Estimates from a network trained on simulations for known or invented materials (not calculations):

- film of crystalline Zr3MoC4 on a-HfO2: ML-r2SCAN (remark: a learned potential made the glass) rigid work of separation 1.80 J m-2
- Os3Pd on amorphous HfSiO4: ML-r2SCAN (remark: a learned potential made the glass) rigid work of separation 0.86 J m-2
- film of crystalline Zr3Nb on a-HfO2, with 2 interfacial O atoms per nm²: ML-r2SCAN (remark: a learned potential made the glass) rigid work of separation 3.67 J m-2
- largely disordered Hf3Ca on amorphous Al2O3: ML-r2SCAN (remark: a learned potential made the glass) rigid work of separation 4.30 J m-2
- film of crystalline MoC on a-HfSiO4: ML-r2SCAN (remark: a learned potential made the glass) rigid work of separation 0.88 J m-2
- film of CrPb on a-HfO2: ML-r2SCAN (remark: a learned potential made the glass) rigid work of separation 0.36 J m-2
- film of crystalline Hf3ScN4 on a-ZrO2, with 4.5 interfacial O atoms per nm²: ML-r2SCAN (remark: a learned potential made the glass) rigid work of separation 5.53 J m-2
- film of TaNb on a-HfSiO4: ML-r2SCAN (remark: a learned potential made the glass) rigid work of separation 2.22 J m-2